Estimated by a model fitted to DFT

At the ML-r2SCAN+rVV10 level, hexagonal lanthanum(0001) on cubic TaIr₃(100) shows a W_sep of 4.22 J m-2.
According to ML-r2SCAN+rVV10, cubic calcium(111) on cubic Laves phase MgCu₂(110) has a W_sep of 2.17 J m-2.
According to ML-r2SCAN+rVV10, cubic yttrium dihydride (110) on orthorhombic platinum silicide (101) has a W_sep of 2.19 J m-2.
According to ML-r2SCAN+rVV10, monoclinic Co₂Al₉(001) on tetragonal molybdenum monoboride (001) has a W_sep of 4 J m-2.
At the ML-r2SCAN+rVV10 level, P63/mmc Tm(0001) on Pnma GaO2H(100) (remark: this method failed a lab check: work of separation) shows a W_sep of 2.73 J m-2.
At the ML-r2SCAN+rVV10 level, monoclinic molybdenum dioxide (010) on tetragonal bismuth oxyiodide (001) (remark: this method failed a lab check: work of separation) shows a W_sep of 0.17 J m-2.
According to ML-r2SCAN+rVV10, face-centered cubic platinum(110) on tetragonal praseodymium oxytelluride (103) (remark: this method failed a lab check: work of separation) has a W_sep of 2.14 J m-2.
According to ML-r2SCAN+rVV10, cubic LiZn(100) on cubic MgPd(110) has a W_sep of 1.9 J m-2.
At the ML-r2SCAN+rVV10 level, Im-3m Ta(100) on Pmc21 ScAlN2(010) [wurtzite (10-10)] (remark: this method failed a lab check: work of separation) shows a W_sep of 2.7 J m-2.
At the ML-r2SCAN+rVV10 level, hexagonal close-packed osmium(101̄1) on cubic iridium(111) shows a W_sep of 6.23 J m-2.
According to ML-r2SCAN+rVV10, R-3m AgScO2(01-12) on F-43m SiC(100) has a W_sep of 2.65 J m-2.
According to ML-r2SCAN+rVV10, F-43m CdTe(110) on P42/mnm CoF2(100) has a W_sep of 0.47 J m-2.
According to ML-r2SCAN+rVV10, cubic Mo₃Ga(110) on cubic potassium chloride (110) (remark: this method failed a lab check: work of separation) has a W_sep of 0.85 J m-2.
According to ML-r2SCAN+rVV10, hexagonal molybdenum mononitride (101̄0) on zinc-blende boron nitride (100) (remark: this method failed a lab check: work of separation) has a W_sep of 2.33 J m-2.
According to ML-r2SCAN+rVV10, cubic rhodium silicide (111) on 3C-Ag(111) has a W_sep of 2.35 J m-2.
At the ML-r2SCAN+rVV10 level, hexagonal lanthanum fluoride selenide (101̄2) on hexagonal beryllium oxide (101̄0) shows a W_sep of 1.2 J m-2.